amorphous Si77Zr23; ML-DFT-r2SCAN (remark: a learned potential made the glass); density ρ: 4.59 g/cc
Fe-Zr-P glass (35 at.% Zr and 23 at.% P, balance Fe); ML-DFT-r2SCAN (remark: a learned potential made the glass); density ρ: 6.61 g/cc
Hf-B-O glass (cation ratio Hf:B = 89:11); ML-r²SCAN+rVV10 (remark: a learned potential made the glass); density ρ: 8.93 g/cc
Te-Se-Ag glass (29 at.% Se and 17 at.% Ag, balance Te); ML-r²SCAN+rVV10 (remark: a learned potential made the glass); density ρ: 6.14 g/cc
Si-Zr-Nb-O glass (cation ratio Si:Zr:Nb = 82:11:7); ML-r²SCAN+rVV10 (remark: a learned potential made the glass); density ρ: 2.62 g/cc
Hf28.7La7.2O55.8N8.3 glass; ML-r²SCAN+rVV10 (remark: a learned potential made the glass); density ρ: 8.86 g/cc
Fe-Co-Nb glass (31 at.% Co and 23 at.% Nb, balance Fe); ML-DFT-r2SCAN (remark: a learned potential made the glass); density ρ: 8.36 g/cc
Pb-In-Ba-O glass (cation ratio Pb:In:Ba = 60:34:6); ML-r²SCAN+rVV10 (remark: a learned potential made the glass); density ρ: 7.57 g/cc
Co-Ta-Si glass (8 at.% Ta and 6 at.% Si, balance Co); ML-DFT-r2SCAN (remark: a learned potential made the glass); density ρ: 9.72 g/cc
Fe-Hf glass (5 at.% Hf, balance Fe); ML-DFT-r2SCAN (remark: a learned potential made the glass); density ρ: 8.19 g/cc
B-Mg-In-O glass (cation ratio B:Mg:In = 67:28:5); ML-r²SCAN+rVV10 (remark: a learned potential made the glass); density ρ: 2.63 g/cc
Hf27.6Lu8.7O54.1N9.5 glass; ML-r²SCAN+rVV10 (remark: a learned potential made the glass); density ρ: 9.64 g/cc
Fe-C-P glass (19 at.% C and 14 at.% P, balance Fe); ML-DFT-r2SCAN (remark: a learned potential made the glass); density ρ: 6.89 g/cc
amorphous W54Ag46 oxide; ML-r²SCAN+rVV10 (remark: a learned potential made the glass); density ρ: 7.24 g/cc
Ge-S-As-Se glass (35 at.% S, 13 at.% As and 10 at.% Se, balance Ge); ML-r²SCAN+rVV10 (remark: a learned potential made the glass); density ρ: 3.96 g/cc
La-Hf-Si-O glass (cation ratio La:Hf:Si = 58:27:15); ML-r²SCAN+rVV10 (remark: a learned potential made the glass); density ρ: 6.60 g/cc
Se-Te-Ge glass (34 at.% Te and 15 at.% Ge, balance Se); ML-r²SCAN+rVV10 (remark: a learned potential made the glass); density ρ: 4.79 g/cc
amorphous Nb85La9Si6 oxide; ML-r²SCAN+rVV10 (remark: a learned potential made the glass); density ρ: 4.32 g/cc
Te-Sb-Se glass (38 at.% Sb and 21 at.% Se, balance Te); ML-r²SCAN+rVV10 (remark: a learned potential made the glass); density ρ: 5.66 g/cc
Te-Sb-Se-Si glass (30 at.% Sb, 16 at.% Se and 14 at.% Si, balance Te); ML-r²SCAN+rVV10 (remark: a learned potential made the glass); density ρ: 5.05 g/cc
Si-Ti glass (37 at.% Ti, balance Si); ML-DFT-r2SCAN (remark: a learned potential made the glass); density ρ: 4.27 g/cc
Ge-Ti-Te-Nb-O glass (cation ratio Ge:Ti:Te:Nb = 39:26:24:11); ML-r²SCAN+rVV10 (remark: a learned potential made the glass); density ρ: 4.40 g/cc
amorphous Al42Mg30Nb28 oxide; ML-r²SCAN+rVV10 (remark: a learned potential made the glass); density ρ: 3.80 g/cc
Te-Se-Ge-In glass (24 at.% Se, 9 at.% Ge and 5 at.% In, balance Te); ML-r²SCAN+rVV10 (remark: a learned potential made the glass); density ρ: 5.36 g/cc